Rough figures, taken from calculations and perturbed at random

1. Al2O3 in C2/m, migration of interstitial Ar, θ-phase, charge 0: approximate r2SCAN migration energy (along [0 1 0]) 0.62 eV
2. crystalline InGaZnO4, with Ga and Zn ordered in rows, diffusing Sb interstitials in charge state +3: approximate HSE06 (remark: In r2SCAN a form with the displaced host atom further from the guest, or the host further rearranged, lies up to 0.3 eV below the lowest compact form) energy barrier for diffusion (excluding formation) (along [0 1 0]) 1.3 eV
3. ZnSe in F-43m, H in interstitial configuration with charge -1, zinc-blende: approximate r2SCAN migration barrier (in all three dimensions) 1.23 eV
4. In2O3 in Ia-3, Cr atom at an interstitial site with charge +3, bixbyite, unpaired electrons: 3: approximate r2SCAN (remark: r2SCAN's barrier changed by -0.30 eV from the smaller supercell to the larger, so it may not be converged in the cell's size) energy barrier for diffusion (excluding formation) (in all three dimensions) 1.28 eV
5. Si in Fd-3m, sulfur hopping via vacancies, diamond-cubic, on Si's site, paired with a vacancy of Si, charge 0: approximate HSE06 (remark: By r2SCAN's final energies the form with 2 unpaired electrons is 0.03 eV lower, but its own barrier failed a test; By HSE06's final energies the form with 2 unpaired electrons is 0.12 eV lower, but its own barrier failed a test) hopping barrier for long-range diffusion (in all three dimensions) 1.93 eV
6. hexagonal La2O3, As interstitial in charge state +3: approximate r2SCAN (remark: The lowest form's or the saddle's largest moves, in the smaller cell and then in HSE06, add up to over 0.8 Å, so HSE06's value is less sure) kinetic barrier to long-range diffusion (within the (0 0 1) plane) 2.35 eV
7. 3C-SiC, Sn_Si with a neighbouring V_Si, q = +1, unpaired electrons: 1: approximate HSE06 diffusion barrier (in all three dimensions) 7.72 eV
8. rock-salt TiC, diffusing O interstitials: approximate r2SCAN hopping barrier for long-range diffusion (in all three dimensions) 4.69 eV